{"compound": "Ag2CdSiSe4", "space_group": "I-42m", "method": "ML-r²SCAN", "shear modulus G [GPa]": 14.2}
{"compound": "O₅Ta₂", "space_group": "Cmcm, No. 63", "system": "(023) face", "method": "an ML model of the study of adsorption in HSE06 (starting from r²SCAN's structures)", "HSE06 adsorption energy of CO [eV]": -0.31}
{"compound": "BiO₃Y", "space_group": "Pcca, No. 54", "method": "ML-r²SCAN", "bulk modulus B [GPa]": 85}
{"compound": "Si–Ge–P–W–O glass (12.2 at.% Si, 11 at.% Ge, 4.4 at.% P, 3.8 at.% W and 68.7 at.% O)", "method": "ML-r²SCAN", "remark": "a learned potential made the glass", "static k value": 5.19}
{"compound": "Sc6N", "space_group": "P-31m", "system": "(10-13) surface", "method": "ML-RPBE", "RPBE-calculated hydrogen adsorption energy ΔE_H* [eV]": -1.16}
{"compound": "ZrGeTe₄ in bilayer form", "method": "ML-r²SCAN+rVV10", "remark": "this method failed a lab check", "W_sep [J/m2]": 0.347}
{"compound": "Eu₂H₂La₃N₄O₄Ru", "space_group": "P1, No. 1", "system": "(110) face", "method": "ML-r²SCAN", "E_vac − E_F [eV]": 2.58}
{"compound": "F₂OSVZn", "space_group": "I4/m, No. 87", "method": "ML-r²SCAN+U+rVV10", "CBM effective mass [m_e]": 4.3}
{"compound": "Ag₇AuSe₂", "space_group": "Pnma, No. 62", "method": "ML-r²SCAN+D4", "shear modulus G [GPa]": 19.2}
{"compound": "Al₈Ca₃Sc", "space_group": "P4̄m2, No. 115", "method": "ML-r²SCAN", "estimated band gap E_g [eV]": 0.00}
{"compound": "RbAuIn2", "space_group": "Cmcm", "system": "(011) surface", "method": "an ML model of the study of adsorption in HSE06+D4 (starting from r²SCAN's structures)", "HSE06-D4 E_ad of Cl [eV]": -1.70}
{"compound": "YRhIrIn2", "space_group": "P4/nmm", "method": "ML-r²SCAN", "shear modulus G [GPa]": 26.8}
{"compound": "CuKS₅Zn₃", "space_group": "P1, No. 1", "system": "(010) face", "method": "ML-r²SCAN", "surface energy σ [J/m2]": 0.36}
{"compound": "AgAs₆O₂₄Ti₄", "space_group": "R3̄, No. 148", "system": "(0001) face", "method": "ML-r²SCAN+U", "surface energy σ [J/m2]": 0.59}
{"compound": "cubic Si(111) deposited on cubic CoAl₂O₄(111)", "method": "ML-r²SCAN+rVV10", "remark": "this method failed a lab check", "ideal work of separation [J/m2]": 2.01}
{"compound": "GeO₆Ta₂", "space_group": "P4₂/mnm, No. 136", "system": "(100) face", "method": "ML-r²SCAN", "surface energy σ [J/m2]": 0.57}
{"compound": "Ge–Ga–O glass (21.7 at.% Ge, 13.9 at.% Ga and 64.3 at.% O)", "method": "ML-r²SCAN+rVV10", "remark": "a learned potential made the glass", "E-modulus [GPa]": 66}
{"compound": "tetragonal MnPd(001) deposited on tetragonal SnO₂(101)", "method": "ML-r²SCAN+rVV10", "remark": "this method failed a lab check", "ideal work of separation [J/m2]": 2.88}
{"compound": "amorphous Ge6La89As5", "method": "ML-r²SCAN with HSE06's shift", "remark": "a learned potential made the glass; this method failed a lab check", "estimated E_g (Tauc) [eV]": 2.19}
{"compound": "AlCu₈Rh₃", "space_group": "R3m, No. 160", "method": "ML-r²SCAN", "bare plasma frequency ω_pl [eV]": 3.98}
{"compound": "3C-SiC(110) covered by WNi₄", "method": "ML-r²SCAN", "interface energy per unit area [J/m2]": 1.73}
{"compound": "InGa3As4", "space_group": "P-43m", "system": "Ga on In's site, in the growth that favours it most", "method": "ML-r²SCAN with HSE06 band edges", "remark": "further charges may be stable", "defect formation enthalpy with the Fermi energy at midgap [eV]": -0.09}
{"compound": "Mg₅Pt₃", "space_group": "I4/mmm, No. 139", "method": "ML-r²SCAN", "bare plasma frequency ω_pl [eV]": 5.63}
{"compound": "amorphous Sn49Nb25Sb18Ga8 oxide", "method": "ML-r²SCAN+rVV10", "remark": "a learned potential made the glass", "gravimetric density [g/cm3]": 5.81}